Machine-learning estimates, not calculations

## cubic InTe (111)/hexagonal Hf5Si3 (0001) junction
ML-predicted r²SCAN+rVV10 results
work of separation per unit area: 3.1 J m-2

## Fm-3m Co2MnGe(111) on P-6m2 TaN(10-10)
ML-predicted r²SCAN+rVV10 results
work of separation per unit area: 3 J m-2

## P6222 TaGe2(0001) on Fm-3m NiSi2(111)
ML-predicted r²SCAN+rVV10 results
work of separation per unit area: 2.3 J m-2

## tetragonal VNi3 (112)/hexagonal AlN (10-10) junction
ML-predicted r²SCAN+rVV10 results
remark: this method failed a lab check: work of separation
work of separation per unit area: 3.2 J m-2

## monoclinic MoO2 (10-1)/trigonal CaCd2Sb2 (10-11) junction
ML-predicted r²SCAN+rVV10 results
remark: this method failed a lab check: work of separation
work of separation per unit area: 0.8 J m-2

## F-43m BP(111)B on P-3m1 MgCl2(0001)
ML-predicted r²SCAN+rVV10 results
work of separation per unit area: 0.2 J m-2

## TiSi2 (010) (Fddd)/trigonal CaMg2As2 (10-11) junction
ML-predicted r²SCAN+rVV10 results
remark: this method failed a lab check: work of separation
work of separation per unit area: 1.1 J m-2

## tetragonal BaSrTi2O6 (100) [perovskite (110)]/cubic Rb3AuO (110) junction
ML-predicted r²SCAN+rVV10 results
work of separation per unit area: 0.7 J m-2

## hexagonal Cd (0001)/rhombohedral KBiS2 (11-20) junction
ML-predicted r²SCAN+rVV10 results
remark: this method failed a lab check: work of separation
work of separation per unit area: 0.5 J m-2

## tetragonal Nb5Si3 (110)/cubic CsPbF3 (100) junction
ML-predicted r²SCAN+rVV10 results
remark: this method failed a lab check: work of separation
work of separation per unit area: 1.7 J m-2

## tetragonal K2PdCl4 (111)/tetragonal CaHI (001) junction
ML-predicted r²SCAN+rVV10 results
work of separation per unit area: 0.2 J m-2

## Pm-3m CoAl(110) on R-3m BaTiF6(11-20)
ML-predicted r²SCAN+rVV10 results
remark: this method failed a lab check: work of separation
work of separation per unit area: 0.5 J m-2

## Pm-3n W(111) on Cmcm Pd3S(001)
ML-predicted r²SCAN+rVV10 results
work of separation per unit area: 4.7 J m-2

## F-43m BAs(110) on Fd-3m Ge(111)
ML-predicted r²SCAN+rVV10 results
work of separation per unit area: 1.6 J m-2

## cubic K (111)/orthorhombic Cu2HgSiS4 (010) junction
ML-predicted r²SCAN+rVV10 results
remark: this method failed a lab check: work of separation
work of separation per unit area: 0.9 J m-2

## I-4 Zr3Te(100) on Pm-3n Mo3Ga(100)
ML-predicted r²SCAN+rVV10 results
work of separation per unit area: 3.8 J m-2

## Pm-3m FeNi3(111) on Pm-3m NdB6(111)
ML-predicted r²SCAN+rVV10 results
work of separation per unit area: 3 J m-2

## Pm-3m NdCd(110) on P63/mmc Ti3AlC2(0001)
ML-predicted r²SCAN+rVV10 results
work of separation per unit area: 2.9 J m-2

## hexagonal Pd2Si (10-10)/tetragonal MnPd (101) junction
ML-predicted r²SCAN+rVV10 results
work of separation per unit area: 3.1 J m-2

## cubic LuMg (100)/cubic InAs (100) junction
ML-predicted r²SCAN+rVV10 results
remark: this method failed a lab check: work of separation
work of separation per unit area: 3 J m-2

## cubic Ac (111)/cubic Rb2PbCl6 (111) junction
ML-predicted r²SCAN+rVV10 results
remark: this method failed a lab check: work of separation
work of separation per unit area: 2.9 J m-2

## P-4m2 InGaP2(001) [zincblende (100)] on Pnnm FeP2(101)
ML-predicted r²SCAN+rVV10 results
work of separation per unit area: 2 J m-2

## cubic RuAl (100)/orthorhombic BiInO3 (110) junction
ML-predicted r²SCAN+rVV10 results
remark: this method failed a lab check: work of separation
work of separation per unit area: 1.9 J m-2

## cubic CoAl (100)/tetragonal BaNb4O6 (001) junction
ML-predicted r²SCAN+rVV10 results
work of separation per unit area: 2.5 J m-2

## cubic LaPt2 (111)/orthorhombic Cr3C2 (001) junction
ML-predicted r²SCAN+rVV10 results
work of separation per unit area: 3 J m-2

## orthorhombic NaMgF3 (001)/tetragonal Si3Ge (112) [diamond structure (110)] junction
ML-predicted r²SCAN+rVV10 results
work of separation per unit area: 1 J m-2

## hexagonal Zn (0001)/monoclinic Ag2SiS3 (10-1) junction
ML-predicted r²SCAN+rVV10 results
remark: this method failed a lab check: work of separation
work of separation per unit area: 0.5 J m-2

## orthorhombic IrGe (011)/rhombohedral Bi3Se4 (0001) junction
ML-predicted r²SCAN+rVV10 results
work of separation per unit area: 1.1 J m-2

## tetragonal Nb3B2 (110)/orthorhombic InI (001) junction
ML-predicted r²SCAN+rVV10 results
remark: this method failed a lab check: work of separation
work of separation per unit area: 1.9 J m-2

## orthorhombic Ag2BaSnS4 (100)/tetragonal AgInSe2 (101) junction
ML-predicted r²SCAN+rVV10 results
work of separation per unit area: 0.6 J m-2

## orthorhombic TiGe2 (010)/trigonal TiSe2 (0001) junction
ML-predicted r²SCAN+rVV10 results
work of separation per unit area: 0.6 J m-2

## Pnma SrH2(001) on R-3m YOF(0001)
ML-predicted r²SCAN+rVV10 results
work of separation per unit area: 0.7 J m-2